Approximate values from a learned model (not simulated directly):

compound & symmetry & method & absorption of a small sphere in water (400 to 700 nm) [μm²/μm³] \\
\hline
Pd$_4$NiAu & No. 180 & ML-r2SCAN & 17 \\
Sc$_5$Mg$_4$Rh & No. 123 & ML-r2SCAN & 25 \\
SrAg4Sn3 & P4/mmm & ML-r2SCAN & 21 \\
Y$_3$HfGa$_{20}$Rh$_4$ & No. 187 & ML-r2SCAN & 10 \\
NiPd$_2$As$_2$ & No. 72 & ML-r2SCAN & 15 \\
Hf$_3$TiAu$_2$ & No. 99 & ML-r2SCAN & 13 \\
Ba$_2$Na$_4$In$_6$Bi$_9$ & No. 119 & ML-r2SCAN & 11 \\
Zn$_2$Cr$_2$Si & No. 71 & ML-r2SCAN & 10 \\
ZrIr3Al2 & P4/mmm & ML-r2SCAN & 12 \\
AuTa$_6$Ga$_2$ & No. 123 & ML-r2SCAN & 12 \\
CrBr$_2$F$_4$ & No. 12 & ML-r²SCAN+rVV10 & 14 \\
La7YGa12Co16Cu4 & P-4m2 & ML-r2SCAN & 17 \\